Al₂Mg₃Sn₃ (P6₃/mcm, hexagonal), (10-12) slab by ML-r²SCAN => work function Φ 4.03 eV